{"formula": "W(110) on GeO2(100) (rutile structure)", "xc": "ML-r²SCAN+rVV10 with HSE06 band edges", "electron barrier height [eV]": 0.27}
{"formula": "Mg-terminated KMgF3(001) (cubic perovskite structure)–Ta(110) interface", "xc": "ML-r²SCAN+rVV10 with HSE06 band edges", "electron barrier height [eV]": 3.54}
{"formula": "Y2O3(110) (bixbyite structure)–Ir(001) interface", "xc": "ML-r²SCAN+rVV10 with HSE06 band edges", "electron barrier height [eV]": 2.71}
{"formula": "MgAl2O4(001) (spinel structure)–Sb(0001) interface", "xc": "ML-r²SCAN+rVV10 with HSE06 band edges", "electron barrier height [eV]": 3.76}
{"formula": "Sr(111) on Ga2O3(100) (β-gallia structure)", "xc": "ML-r²SCAN+rVV10 with HSE06 band edges", "electron barrier height [eV]": -0.23}
{"formula": "Ca-terminated CaTiO3(010) (orthorhombic perovskite structure)–Rh(001) interface", "xc": "ML-r²SCAN+rVV10 with HSE06 band edges", "electron barrier height [eV]": 1.25}
{"formula": "Al(001) on AlF3(10−10) (rhombohedral trifluoride structure)", "xc": "ML-r²SCAN+rVV10 with HSE06 band edges", "electron barrier height [eV]": 2.12}
{"formula": "Mg-terminated KMgF3(001) (cubic perovskite structure)–Ga(010) interface", "xc": "ML-r²SCAN+rVV10 with HSE06 band edges", "electron barrier height [eV]": 5.21}